Output of a DFT surrogate for materials that may not exist.

double-layer LaI₂ by ML-r²SCAN+rVV10 (remark: this method failed a lab check) => work of separation 0.211 J/m^2
double-layer Hf₃S₂ by ML-r²SCAN+rVV10 (remark: this method failed a lab check) => work of separation 0.496 J/m^2
bilayer NbO3 by ML-r²SCAN+rVV10 (remark: this method failed a lab check) => work of separation 0.413 J/m^2
double-layer MoCu₂S₄ by ML-r²SCAN+rVV10 (remark: this method failed a lab check) => work of separation 0.282 J/m^2
double-layer SrCl₂ by ML-r²SCAN+rVV10 (remark: this method failed a lab check) => work of separation 0.266 J/m^2
double-layer TaOsS₄ by ML-r²SCAN+rVV10 (remark: this method failed a lab check) => work of separation 0.362 J/m^2
double-layer Bi₂S₃ by ML-r²SCAN+rVV10 (remark: this method failed a lab check) => work of separation 0.271 J/m^2
double-layer TcCl₃ by ML-r²SCAN+rVV10 (remark: this method failed a lab check) => work of separation 0.226 J/m^2
double-layer NbFeTe₃ by ML-r²SCAN+rVV10 (remark: this method failed a lab check) => work of separation 0.336 J/m^2
double-layer MgTl₂S₄ by ML-r²SCAN+rVV10 (remark: this method failed a lab check) => work of separation 0.307 J/m^2
double-layer GeFe₂Te₄ by ML-r²SCAN+rVV10 (remark: this method failed a lab check) => work of separation 0.345 J/m^2
double-layer NbFeSe₃ by ML-r²SCAN+rVV10 (remark: this method failed a lab check) => work of separation 0.325 J/m^2
double-layer CuSe by ML-r²SCAN+rVV10 (remark: this method failed a lab check) => work of separation 0.374 J/m^2
double-layer Nb₃RhSe₈ by ML-r²SCAN+rVV10 (remark: this method failed a lab check) => work of separation 0.356 J/m^2
double-layer Nb₂CuSe₄ by ML-r²SCAN+rVV10 (remark: this method failed a lab check) => work of separation 0.402 J/m^2
double-layer Mo₂TaS₂ by ML-r²SCAN+rVV10 (remark: this method failed a lab check) => work of separation 0.436 J/m^2